Estimates, from a fitted model

Columns: ML-estimated formation energy [eV/atom]; ML-estimated melting point [kelvins]; ML-estimated mean atomic volume [Å³]; ML-estimated Young's modulus [GPa]; ML-estimated Debye temperature [K]
Y5Al2 (C2/c): -0.34 1400 27.6 74 276
Al3I10Cl3: -0.91 420 40.6 10 102
Sm3LuCu2: -0.19 1000 25.2 52 181
Y5As3: -1.38 2300 24.6 110 298
Yb3TlO3F4: -3.59 1700 14.17 120 307
KFeBr4: -1.16 630 32.8 14 128
Mg2In11: -0.07 490 25.3 26 143
Pd3Rh: 0.04 1700 14.47 180 317
Cd2C: 0.58 960 16.28 110 291
ZrPd0.8Pt0.2: -0.79 1700 18.55 110 236
Cs2LiGdCl6: -2.48 990 29.2 29 193
BiS0.55O0.45I: -0.66 800 27.8 40 136
CoCN: 0.27 1200 9.26 240 603
Gd5Pt3 (P6122): -1.00 1700 24.5 67 165
Eu0.98Ba0.02O: -3.15 2400 17.13 140 344
Sc4GeTe7: -1.16 1400 28.7 63 228
Ba2O: -1.90 1200 41.3 16 124
Cu2FeSiSe4: -0.41 1100 21.2 70 255
CaFe(GeO3)2: -2.22 1500 12.04 120 447
FeAg23SnP3Se22: -0.21 910 23.1 30 150
Cr1.98Se2.85S0.15: -0.71 1400 19.36 90 285
CsOsO4: -1.38 760 20.6 20 146
SeW: -0.35 1700 19.70 73 188
Na2GeFeS4: -0.93 1100 22.2 41 277